Machine-learning estimates, not calculations

{"compound": "bixbyite In2O3", "system": "La substituting for In adjacent to W on the In sublattice", "method": "ML-HSE06", "binding energy (positive if they attract) (between neutral defects) [eV]": 0.19}
{"compound": "alpha-Al2O3", "space_group": "R-3c", "system": "complex of Fe at an Al site and an Y_Al substitution", "method": "ML-predicted HSE06", "pair binding energy at total charge 0 [eV]": 0.17}
{"compound": "4H-SiC", "system": "As on the C site next to a F atom at an interstitial site", "method": "estimated HSE06", "binding energy (positive if they attract) (As_C(+1) + F_i(-1) → As_C–F_i(0)) [eV]": 0.64}
{"compound": "β-Ga2O3", "system": "single In atom replacing Ga paired with Ta occupying one Ga site at nearest-neighbour distance", "method": "ML-HSE06", "neutral complex dissociation energy [eV]": 0.07}
{"compound": "hexagonal gallium(III) nitride", "system": "S atom occupying a N lattice site paired with a vanadium interstitial defect", "method": "ML-estimated HSE06", "binding energy Eb ((S_{N}–vanadiumᵢ)••• from S_{N}• + vanadiumᵢ••, energy cost of separating the pair) [eV]": -1.17}
{"compound": "cubic diamond (C)", "system": "K on C's site next to interstitial Cr", "method": "ML-estimated HSE06", "defect-pair binding energy for K_C(-2) + Cr_i(+1) → K_C–Cr_i(-1) [eV]": 5.39}
{"compound": "MgO", "space_group": "Fm-3m", "system": "extra, interstitial chlorine atom beside a B_Mg substitution", "method": "ML-estimated HSE06", "binding energy of the pair in charge state 0 [eV]": 2.69}
{"compound": "2H-WSe2", "system": "Ga on W's site next to Hf on W's site", "method": "surrogate HSE06", "binding energy of the complex formed via Ga_W(0) + Hf_W(0) → Ga_W–Hf_W(0) [eV]": 0.66}
{"compound": "monoclinic ZrO2", "space_group": "P21/c", "system": "Na substituting for Zr next to a F interstitial", "method": "surrogate HSE06", "energy released by the reaction Na_Zr(-1) + F_i(-1) → Na_Zr–F_i(-2) [eV]": 1.53}
{"compound": "Hf0.5Zr0.5O2 in hafnia's polar orthorhombic form, with Hf and Zr in alternate (001) planes", "system": "As on Hf's site next to a vacancy of O", "method": "ML-predicted HSE06", "energy gain upon As_Hf(-2) + v_O(0) → As_Hf–v_O(-2) [eV]": 1.72}
{"compound": "m-HfO2", "system": "Hf at an interstitial site paired with Lu occupying one Hf site at nearest-neighbour distance", "method": "ML-estimated HSE06", "binding energy (positive if they attract) (Fermi level at mid-gap) [eV]": 1.37}
{"compound": "alpha-quartz SiO2", "system": "complex of Mg substituting for Si and an extra, interstitial N atom", "method": "surrogate HSE06", "binding energy at E_F = mid-gap [eV]": 2.17}
{"compound": "zinc-blende GaP", "system": "first-neighbour pair formed by F at a site normally held by P and substitutional O on the P site", "method": "ML-predicted HSE06", "complex binding energy, F_P(+2) + O_P(+1) → F_P–O_P(+3) [eV]": -0.19}
{"compound": "cubic BN", "system": "complex of Be occupying one B site and Lu on the B sublattice at nearest-neighbour separation", "method": "ML-estimated HSE06", "complex binding energy, Be_B(-1) + Lu_B(0) → Be_B–Lu_B(-1) [eV]": -0.09}
{"compound": "ZnTe", "space_group": "F-43m", "system": "Ga on the Te sublattice directly beside the O_i defect", "method": "ML-HSE06", "association energy for Ga_Te(+1) + O_i(0) → Ga_Te–O_i(+1) [eV]": 0.7}
{"compound": "cubic CaF2", "system": "single B atom replacing Ca as a nearest neighbour of the N_F substitutional defect", "method": "surrogate HSE06", "energy gain upon B_Ca(+1) + N_F(-1) → B_Ca–N_F(0) [eV]": 2.28}
{"compound": "InGaZnO4", "space_group": "P2/m", "system": "Fe interstitial beside N on the O site, an ordered alloy", "method": "estimated HSE06", "fixed-charge binding energy (q = +2) [eV]": 0.93}
{"compound": "tetragonal SrTiO3", "system": "substitutional B on the Sr sublattice paired with a Fe_Ti substitution", "method": "estimated HSE06", "binding energy (attraction positive) for B_Sr(+1) + Fe_Ti(+1) → B_Sr–Fe_Ti(+2) [eV]": 0.17}
{"compound": "wurtzite AlN", "space_group": "P63mc", "system": "nearest-neighbour pair of Be at an interstitial site and S on the N sublattice", "method": "ML-HSE06", "association energy for S_N(+1) + Be_i(+2) → S_N–Be_i(+3) [eV]": -1.17}
{"compound": "zinc-blende GaAs", "system": "complex of a Te_As substitution and a Li atom at an interstitial site", "method": "ML-predicted HSE06", "fixed-charge binding energy for Te_As(+1) + Li_i(+1) → Te_As–Li_i(+2) [eV]": -0.34}
{"compound": "silicon", "system": "Pd substituting for Si adjacent to an interstitial Be atom", "method": "ML-HSE06", "energy released by the reaction Pd_Si(0) + Be_i(0) → Pd_Si–Be_i(0) [eV]": 1.17}
{"compound": "germanium", "system": "one Si atom in place of a host Ge atom and substitutional Zn on the Ge site on neighbouring sites", "method": "estimated HSE06", "complex binding energy with E_F at the conduction band's bottom [eV]": -0.05}
{"compound": "wurtzite ZnO", "space_group": "P63mc", "system": "first-neighbour pair formed by an extra Li atom between lattice sites and the Zr-on-Zn substitution", "method": "estimated HSE06", "binding energy evaluated at the conduction band's bottom [eV]": -0.95}
{"compound": "sphalerite ZnSe", "system": "nearest-neighbor pair of interstitial Co and Mo on the Zn site", "method": "surrogate HSE06", "binding energy of the neutral pair [eV]": 0.87}